# Neural-network predictions for possibly hypothetical materials (not simulated directly)

Ru (0001)/single-layer HfSe2 contact by ML-r2SCAN+rVV10 => unrelaxed work of separation 1.37 J/m²
NbSe2/single-layer ZrS3 contact by ML-r2SCAN+rVV10 => unrelaxed work of separation 0.27 J/m²
IrO2 (110)/single-layer HfS2 contact by ML-r2SCAN+rVV10 => unrelaxed work of separation 0.35 J/m²
monolayer PtTe2 on PdTe2 by ML-r2SCAN+rVV10 => unrelaxed work of separation 0.43 J/m²
Cr (110)/single-layer InSe contact by ML-r2SCAN+rVV10 => unrelaxed work of separation 4.02 J/m²
As (0001)/single-layer SnSe contact by ML-r2SCAN+rVV10 => unrelaxed work of separation 0.37 J/m²
Rh (100)/single-layer WSSe (Se side down) contact by ML-r2SCAN+rVV10 => unrelaxed work of separation 1.38 J/m²
V (110)/single-layer ZrNCl contact by ML-r2SCAN+rVV10 => unrelaxed work of separation 1.02 J/m²
As (01-12)/single-layer ZrS3 contact by ML-r2SCAN+rVV10 => unrelaxed work of separation 0.35 J/m²
monolayer MoSSe (S side down) on Sb(01-12) by ML-r2SCAN+rVV10 => unrelaxed work of separation 0.37 J/m²
NbC (100)/single-layer TiS3 contact by ML-r2SCAN+rVV10 => unrelaxed work of separation 0.84 J/m²
PtTe/single-layer α-In2Se3 (tetrahedral In down) contact by ML-r2SCAN+rVV10 => unrelaxed work of separation 0.30 J/m²
monolayer h-BN on Pt3Sn(111) by ML-r2SCAN+rVV10 => unrelaxed work of separation 0.42 J/m²
Ru (0001)/single-layer phosphorene contact by ML-r2SCAN+rVV10 => unrelaxed work of separation 3.80 J/m²
Rh (100)/single-layer phosphorene contact by ML-r2SCAN+rVV10 => unrelaxed work of separation 4.76 J/m²
Mo (110)/single-layer HfSe2 contact by ML-r2SCAN+rVV10 => unrelaxed work of separation 1.57 J/m²
Ru (0001)/single-layer HfS2 contact by ML-r2SCAN+rVV10 => unrelaxed work of separation 1.62 J/m²
monolayer WS2 on TiN(100) by ML-r2SCAN+rVV10 => unrelaxed work of separation 0.66 J/m²
Cu (111)/single-layer MoSi2N4 contact by ML-r2SCAN+rVV10 => unrelaxed work of separation 0.44 J/m²
Ta2Se/single-layer ZrS2 contact by ML-r2SCAN+rVV10 => unrelaxed work of separation 0.43 J/m²
monolayer WSSe (Se side down) on Co(0001) by ML-r2SCAN+rVV10 => unrelaxed work of separation 0.94 J/m²
monolayer PbI2 on TaC(100) by ML-r2SCAN+rVV10 => unrelaxed work of separation 0.36 J/m²
monolayer MoS2 on Pt(111) by ML-r2SCAN+rVV10 => unrelaxed work of separation 1.22 J/m²
NbC (100)/single-layer MoSi2N4 contact by ML-r2SCAN+rVV10 => unrelaxed work of separation 0.46 J/m²
CoSi2 (111)/single-layer Sb2Te3 contact by ML-r2SCAN+rVV10 => unrelaxed work of separation 0.66 J/m²
TiC (100)/single-layer SnSe2 contact by ML-r2SCAN+rVV10 => unrelaxed work of separation 0.62 J/m²
In (001)/single-layer WSSe (S side down) contact by ML-r2SCAN+rVV10 => unrelaxed work of separation 0.39 J/m²
ZrSiS/single-layer ZrNCl contact by ML-r2SCAN+rVV10 => unrelaxed work of separation 0.24 J/m²
monolayer SnS on AuIn2(111) by ML-r2SCAN+rVV10 => unrelaxed work of separation 0.59 J/m²
Cr (110)/single-layer BiOI contact by ML-r2SCAN+rVV10 => unrelaxed work of separation 0.99 J/m²
NbC (100)/single-layer BiOBr contact by ML-r2SCAN+rVV10 => unrelaxed work of separation 0.45 J/m²
Rh (100)/single-layer BiOI contact by ML-r2SCAN+rVV10 => unrelaxed work of separation 1.04 J/m²